Values estimated by a neural network:

We ran ML-HSE06 hybrid DFT on Ag14 C16 Cd1 O7 [P-1] and found that its predicted bandgap energy is 0.73 eV.
When AlGa3As12 [P3121] is calculated with ML-HSE06 hybrid DFT, the predicted bandgap energy is 1.03 eV.
We ran ML-HSE06 hybrid DFT on luberoite (Pt5Se4) and found that its predicted bandgap energy is 0.00 eV.
When Ag16 Mn1 S24 Se8 Sn8 Zn7 [Cm] is calculated with ML-HSE06 hybrid DFT, the predicted bandgap energy is 1.18 eV.